Hf$_3$PdIr$_2$Au$_2$Al (space group #38) by ML-DFT (r2SCAN) => ε″ (interband, 1 eV) 33.4
NiBi2 (space group P21/c) by ML-r2SCAN+rVV10 => ε″ (interband, 1 eV) 48.0
Sc$_6$CoNi$_2$ (space group #38) by ML-DFT (r2SCAN) => ε″ (interband, 1 eV) 35.6
InIr$_6$ (space group #63) by ML-DFT (r2SCAN) => ε″ (interband, 1 eV) 69
Ba2La3Ga (space group R-3m) by ML-DFT (r2SCAN) => ε″ (interband, 1 eV) 38.9
MgIn$_2$Sn (space group #8) by ML-DFT (r2SCAN) => ε″ (interband, 1 eV) 72
Y$_6$Ge$_2$SbTe$_3$ (space group #12) by ML-r2SCAN+rVV10 => ε″ (interband, 1 eV) 1.41
La3Rh7Mg2 (space group R-3m) by ML-DFT (r2SCAN) => ε″ (interband, 1 eV) 52.3
Ba$_2$Pd$_3$Mg (space group #129) by ML-DFT (r2SCAN) => ε″ (interband, 1 eV) 22.0
ordered Ge$_3$Sb$_{0.5}$P$_{0.5}$ (space group #38) by ML-DFT (r2SCAN) => ε″ (interband, 1 eV) 4.79
ZrCoC$_2$ (space group #38) by ML-DFT (r2SCAN) => ε″ (interband, 1 eV) 12.4
Ba2Ti4GaY3 (space group P-4m2) by ML-DFT (r2SCAN) => ε″ (interband, 1 eV) 33.3
Sr2YDySe4 (space group P2/m) by ML-DFT (r2SCAN) => ε″ (interband, 1 eV) 2.72
La$_2$PdMo$_5$ (space group #63) by ML-DFT (r2SCAN) => ε″ (interband, 1 eV) 50.7
SnTaSe$_4$ (space group #12) by ML-r2SCAN+rVV10 => ε″ (interband, 1 eV) 9.1
ZrPtZn (space group #62) by ML-DFT (r2SCAN) => ε″ (interband, 1 eV) 39.1